Estimated by a model fitted to DFT

{"formula": "4H-SiC", "case": "O substitutional on C next to a Cl substitutional on C (O(C)–Cl(C))", "xc": "estimated HSE06", "Eb for (Cl(C)–O(C)) (q = -1) formed from Cl(C) (q = -1) + O(C) (q = 0) (positive if bound) [eV]": 1.23}
{"formula": "monoclinic HfO₂", "case": "La substitutional on Hf next to a Ba substitutional on Hf (La(Hf)–Ba(Hf))", "xc": "estimated HSE06", "Eb for neutral pair from neutral constituents (positive if bound) [eV]": 0.7}
{"formula": "α-quartz SiO₂", "sg": "P3₂21, #154", "case": "F interstitial next to an Y substitutional on Si (Fᵢ–Y(Si))", "xc": "estimated HSE06", "Eb for (Y(Si)–Fᵢ) (q = -2) formed from Y(Si) (q = -1) + Fᵢ (q = -1) (positive if bound) [eV]": -0.19}
{"formula": "zinc-blende Si₀.₅Ge₀.₅", "case": "vacancy on the Si sublattice next to a N substitutional on Ge (V(Si)–N(Ge)), an ordered alloy", "xc": "ML-estimated HSE06", "Eb for (N(Ge)–V(Si)) (q = 0) formed from N(Ge) (q = +1) + V(Si) (q = -1) (positive if bound) [eV]": 1.67}